Sc4Pd3Zn2 (C2/m) by ML-r2SCAN meta-GGA => G 34 GPa
LaScAs2 (R-3m) by ML-r2SCAN+rVV10 => ΔEf -1.7 eV atom⁻¹
Fm-3m Ag(100) on Pm-3m SrTiO3(110) by ML-r2SCAN+rVV10 (remark: this method failed a lab check) => work of separation W_sep 0.8 J/m2
CaMnRuGe2 (Cm) by ML-r2SCAN meta-GGA => ΔEf -0.5 eV atom⁻¹
Y3LaO6 (R-3), Zr at the La position (Zr_La) by ML-HSE06 hybrid DFT (remark: further charges may be stable) => transition level ε(-/0) measured from the VBM 5.3 eV
C26H32Cd2N6O12 (Cmc21) by ML-r2SCAN+rVV10 => G 7 GPa
RbGaO2 (P622) by ML-r2SCAN meta-GGA => average linear thermal expansion coefficient at 300 K 12 ×10⁻⁶ K⁻¹
Pt2AuZn8 (Immm), (101) surface by an ML model of the study of adsorption in HSE06+D4 (starting from r2SCAN's structures) => energy of adsorption of hydrogen from D4-corrected HSE06 -0.2 eV